ML-r²SCAN+rVV10 with HSE06 band edges gives the 1L BiOI/RuAl(110) interface (remark: this method failed a lab check) a ΦBn of -0.47 eV.